# A fitted model's guesses (not calculations)

We ran ML-r²SCAN on tetragonal Nb₅Cu₄As₄ (space group I4/m, #87) and found that its stiffness coefficient c11 is 271 GPa. We ran ML-r²SCAN+rVV10 on monoclinic Na₃AgPb₈Cl₂₀ (space group C2/m, #12) and found that its stiffness coefficient c11 is 40 GPa. We ran ML-r²SCAN+rVV10 on orthorhombic Ba₄InN (space group Cmcm, #63) and found that its stiffness coefficient c11 is 38 GPa. When tetragonal LaIr₂SnSi (space group P4/nmm, #129) is calculated with ML-r²SCAN, the stiffness coefficient c11 is 221 GPa. We ran ML-r²SCAN on cubic IrFe₄Ag (space group F4̄3m, #216) and found that its stiffness coefficient c11 is 248 GPa. We ran ML-r²SCAN on tetragonal YV₂Ga₄ (space group I4/mmm, #139) and found that its stiffness coefficient c11 is 199 GPa. We ran ML-r²SCAN on tetragonal EuPdAl₂ (space group I4cm, #108) and found that its stiffness coefficient c11 is 114 GPa. When cubic Mg₁₃Hf₁₄ (space group Im3̄m, #229) is calculated with ML-r²SCAN, the stiffness coefficient c11 is 113 GPa. When Ba2Mg3H10 (space group C2/m) is calculated with ML-r²SCAN, the stiffness coefficient c11 is 84 GPa. When orthorhombic Cr₂O₂(AsO₄) (space group P2₁2₁2₁, #19) is calculated with ML-r²SCAN+U, the stiffness coefficient c11 is 249 GPa. When monoclinic Ti₄FeNi₂₄Pt₃ (space group P2₁/m, #11) is calculated with ML-r²SCAN, the stiffness coefficient c11 is 338 GPa. We ran ML-r²SCAN+rVV10 on rhombohedral CaSb₂Te₄ (space group R3̄m, #166) and found that its stiffness coefficient c11 is 72 GPa. When orthorhombic MgHg₂Te₃ (space group Imm2, #44) is calculated with ML-r²SCAN+rVV10, the stiffness coefficient c11 is 64 GPa. When rhombohedral Y₄Ag₂AuAl (space group R3̄m, #166) is calculated with ML-r²SCAN, the stiffness coefficient c11 is 119 GPa. We ran ML-r²SCAN on monoclinic Sc₂Co₇ (space group C2/m, #12) and found that its stiffness coefficient c11 is 234 GPa. When tetragonal CsIO₄ (space group I4₁/a, #88) is calculated with ML-r²SCAN, the stiffness coefficient c11 is 30 GPa. We ran ML-r²SCAN on NdSr3Ni2 (space group P4mm) and found that its stiffness coefficient c11 is 44 GPa. We ran ML-r²SCAN on orthorhombic HoAgS₂ (space group Pnma, #62) and found that its stiffness coefficient c11 is 107 GPa. We ran ML-r²SCAN on rhombohedral NaLuSe₂ (space group R3̄m, #166) and found that its stiffness coefficient c11 is 101 GPa. We ran ML-r²SCAN on Sr2PtSbO6 (space group C2/m) and found that its stiffness coefficient c11 is 196 GPa. We ran ML-r²SCAN on hexagonal LaRh₂Au (space group P6₃/mmc, #194) and found that its stiffness coefficient c11 is 210 GPa. We ran ML-r²SCAN+U on LiInUCl6 (space group P-31c) and found that its stiffness coefficient c11 is 28 GPa. When monoclinic BaSr₂Ca₃Ga₂N₂ (space group C2/c, #15) is calculated with ML-r²SCAN+rVV10, the stiffness coefficient c11 is 67 GPa. When orthorhombic BaFe₂Te₄ (space group Cmc2₁, #36) is calculated with ML-r²SCAN+U, the stiffness coefficient c11 is 47 GPa.